| crystal | space group | functional | result |
|---|---|---|---|
| MnScSiO<sub>5</sub> | Pnnm | ML-hybrid DFT (HSE06) | electronic permittivity 3.56 |
| Ca<sub>5</sub>Hf<sub>2</sub>N<sub>6</sub> | P-1 | ML-DFT (r2SCAN) | electronic permittivity 5.48 |
| MgCdSn<sub>2</sub>P<sub>4</sub> | I-4 | ML-HSEsol | electronic permittivity 8.8 |
| orthorhombic Cu<sub>2</sub>ZnSiSe<sub>4</sub> | - | ML-DFT (r2SCAN) | electronic permittivity 8.1 |
| Cr<sub>8</sub>Hf<sub>7</sub>SnF<sub>48</sub> | I4/mmm | ML-hybrid DFT (HSE06) | electronic permittivity 2.11 |
| Zn2NiTi3O9 | P-3 | ML-DFT (r2SCAN) | electronic permittivity 5.62 |
| IrAsO<sub>3</sub> | C2/m | ML-DFT (r2SCAN) | electronic permittivity by r2SCAN 6.09 |
| FeAsO<sub>3</sub>(SO<sub>4</sub>) | P-3 | ML-r2SCAN+U and HSE06 | electronic permittivity 3.35 |